A fitted model's guesses for known or invented materials (not calculations):

Calculations on a Mn_Mg center in cubic Mg3SeS2 in Pa-3, cubic (at the defect's most favorable μ limit) with ML-r2SCAN+rVV10 with HSE06 band edges (remark: further charges may be stable) yield a formation energy with Fermi level in mid gap of -0.02 eV.
With ML-r2SCAN with HSE06 band edges, we obtain for a B_Ge center in orthorhombic CaGeO3 in Pnma, orthorhombic (at the defect's most favorable μ limit) (remark: further charges may be stable) a formation energy with Fermi level in mid gap of 2.19 eV.
With ML-r2SCAN with HSE06 band edges, we obtain for interstitial H in YVO4 in Cmcm (in the growth that favours it most) (remark: further charges may be stable) a formation energy with Fermi level in mid gap of -0.02 eV.
Calculations on a V_Sb center in orthorhombic ScK3Sb2 in Ibam, orthorhombic (at the defect's most favorable μ limit) with ML-r2SCAN with HSE06 band edges (remark: further charges may be stable) yield a formation energy with Fermi level in mid gap of 1.29 eV.
With an ML model of the study of a defect (r2SCAN, against HSE06's band edges), we obtain for a Zn_i center in rhombohedral Ti2MgCaO6 in R3, rhombohedral (remark: further charges may be stable) a defect's formation energy in mid-gap, under the growth that favours it of 0.05 eV.
Calculations on a H_i center in tetragonal AlGeAsO6 in P42nm, tetragonal with an ML model of the study of a defect (r2SCAN, against HSE06's band edges) (remark: further charges may be stable) yield a defect's formation energy in mid-gap, under the growth that favours it of 0.70 eV.
Calculations on a B_i center in trigonal Mg2B2Se5 in P-3m1, trigonal (at the defect's most favorable μ limit) with ML-r2SCAN+rVV10 with HSE06 band edges (remark: further charges may be stable) yield a formation energy with Fermi level in mid gap of 2.53 eV.
Calculations on C on As's site in LaAs2 in P21/c (in the growth that favours it most) with ML-r2SCAN+rVV10 with HSE06 band edges (remark: further charges may be stable) yield a formation energy with Fermi level in mid gap of 3.55 eV.
With ML-r2SCAN with HSE06 band edges, we obtain for a Se_P center in monoclinic FeP4 in P21/c, monoclinic (at the defect's most favorable μ limit) (remark: further charges may be stable) a formation energy with Fermi level in mid gap of 0.84 eV.
With an ML model of the study of a defect (r2SCAN, against HSE06's band edges), we obtain for V on Mg's site in MgGeAs2 in I-42d (remark: further charges may be stable) a defect's formation energy in mid-gap, under the growth that favours it of 1.42 eV.
With ML-r2SCAN with HSE06 band edges, we obtain for Zr on Sc's site in La2ScCu3Sb4 in I-42d (in the growth that favours it most) (remark: further charges may be stable) a formation energy with Fermi level in mid gap of 0.56 eV.
With ML-r2SCAN with HSE06 band edges, we obtain for a C_As center in cubic AlGa3As4 in P-43m, cubic (at the defect's most favorable μ limit) (remark: further charges may be stable) a formation energy with Fermi level in mid gap of 1.38 eV.